Values estimated by a neural network for possibly hypothetical materials (not simulated directly)

| Formula | Symmetry | Method | Bulk modulus [GPa] |
|---|---|---|---|
| PtInP6 | Pn-3 | ML-DFT-r2SCAN | 109 |
| BaCu2Ga | Pmmn | ML-DFT-r2SCAN | 51 |
| HfRuZn | Cmcm | ML-DFT-r2SCAN | 168 |
| MgGa2TiO6 | R-3 | ML-DFT-r2SCAN | 182 |
| BaCa2HfZn3In | Imm2 | ML-r²SCAN+rVV10 | 41 |
| Li2B4N5H | Pnma | ML-DFT-r2SCAN | 76 |
| MgSiO3 | C2/m | ML-r²SCAN+rVV10 | 142 |
| NaLi2Bi | Fm-3m | ML-r²SCAN+rVV10 | 28 |
| La6AlSi2 | Immm | ML-DFT-r2SCAN | 43 |
| Cr2FeNb | Pnma | ML-DFT-r2SCAN | 143 |
| Na5Mg2Zr2Sn2Ru | I4/mmm | ML-DFT-r2SCAN | 29 |
| BaSr7Tl8V8O32 | C2 | ML-DFT-r2SCAN | 48 |
| Zr4Zn4Ir4PdAu3 | P3m1 | ML-DFT-r2SCAN | 173 |
| La3Mg7Ga2IrPd2Pt4 | R3m | ML-DFT-r2SCAN | 88 |
| P8Rh15GaO32 | Cm | ML-r²SCAN+U | 158 |
| In4NP3 | Pmn21 | ML-r²SCAN+rVV10 | 82 |
| Co2NiRhAu2 | I41/amd | ML-DFT-r2SCAN | 183 |
| Ba2P2S6 | P-1 | ML-r²SCAN+rVV10 | 28 |
| SrHf4Sc2Ge2O6 | P212121 | ML-DFT-r2SCAN | 136 |
| Ba2PtZn | P21/m | ML-DFT-r2SCAN | 27 |
| Y2AlZn | Amm2 | ML-DFT-r2SCAN | 63 |
| Sr3Cu3Ge6As11 | P-3m1 | ML-DFT-r2SCAN | 59 |
| PbWIr2 | Pmma | ML-DFT-r2SCAN | 110 |
| CaIn3O2N2 | R-3m | ML-DFT-r2SCAN | 136 |